## glassy InGeTe (atomic ratio In:Ge:Te = 19:18:63)
ML-r²SCAN with HSE06's shift results
remark: a learned potential made the glass; this method failed a lab check
estimated Tauc gap: 0.63 eV

## C7H4Cl2N4 [P21/c]
ML-r²SCAN+rVV10 results
formation energy: 0.05 eV per atom

## PdH in contact with AlGaSb₂ (110)
ML-DFT (r2SCAN) results
interface energy: -0.74 J/m²

## HfHgIn [P4/nmm], neutral V_In, In-rich chemical potentials
ML-DFT (r2SCAN) results
formation energy: 1.19 eV

## glassy GeSeS (atomic ratio Ge:Se:S = 19:60:21)
ML-DFT (r2SCAN) results
remark: a learned potential made the glass
static dielectric constant: 6.89

## 1L-phosphorene/Ir (100)
ML-r²SCAN+rVV10 with HSE06 band edges results
remark: this method failed a lab check
electron barrier: 0.28 eV

## amorphous Si73Ti21Al6 oxynitride with 9% N
ML-DFT (r2SCAN) results
remark: a learned potential made the glass
formation energy: -2.75 eV/atom

## Si₂H₂₀PdC₁₅NCl₅ [P1̄]
ML-r²SCAN+rVV10 results
estimated band gap: 2.22 eV

## TaC in contact with InAs (110)
ML-DFT (r2SCAN) results
interface energy: 1.31 J/m²

## glassy AlTeSe (atomic ratio Al:Te:Se = 36:47:17)
ML-r²SCAN+rVV10 results
remark: a learned potential made the glass
Young's modulus: 28.2 GPa

## film of rutile RuO₂ (110) on chalcopyrite AgAlTe₂ (110)
ML-r²SCAN+rVV10 results
remark: this method failed a lab check
work of separation: 1.37 J/m²

## CdNi–a-ZrO₂ interface, with 7 interfacial O atoms per nm²
ML-DFT (r2SCAN) results
remark: a learned potential made the glass
unrelaxed work of separation: 2.76 J/m²

## titanium monoselenide [P6̄m2], (202̄1) face
ML-DFT (r2SCAN) results
surface energy: 1.31 J/m²

## a-Be₂Al₂O₅/GaN insulator-semiconductor interface
ML-r²SCAN with hybrid band edges results
remark: a learned potential made the glass; this method failed a lab check
electron barrier: 2.85 eV

## yttrium monophosphide [F4̄3m], Pᵢ
ML-hybrid DFT (HSE06) results
remark: further charges may be stable
transition level above valence band (0/-1): 1.30 eV

## YAg in contact with ZnO (0001̄)
ML-r²SCAN with HSE06 band edges results
remark: this method failed a lab check
electron barrier: -0.11 eV

## LiS₂TlZn [I4̄m2]
ML-DFT (r2SCAN) results
electron effective mass: 0.35 electron masses

## C₁₅H₁₁IO₂S [P1̄]
ML-r²SCAN+rVV10 results
shear modulus: 4.90 GPa

## C₃OZr₄ [C2/m]
ML-DFT (r2SCAN) results
bulk modulus: 224 GPa

## BiHfRhO6 [P42nm]
ML-hybrid DFT (HSE06) results
estimated band gap: 1.12 eV

## Ac₂Au₂Pb [P4/mbm], pair of Pb_Ac and Ac_Pb antisite defects, charge: 0
ML-DFT (r2SCAN) results
energy to exchange two nearby atoms: 1.93 eV

## TaCr₂ in contact with c-BN (001)
ML-r²SCAN with HSE06 band edges results
remark: this method failed a lab check
electron barrier: 3.19 eV

## Ca₃NaPd₈ [R3m]
ML-DFT (r2SCAN) results
plasma frequency: 3.76 eV

## Pd (001) bonded to anti-CdI2-structured Ta₂C (0001)
ML-r²SCAN+rVV10 results
remark: this method failed a lab check
work of separation: 5.71 J/m²